These calculated values have been blurred a little, so none is exact

At the approximate HSE level, Hf on Al's site next to Y on Al's site in wurtzite AlN [P63mc] shows an E$_{CBM}$ - E(0/-) of 0.07 eV.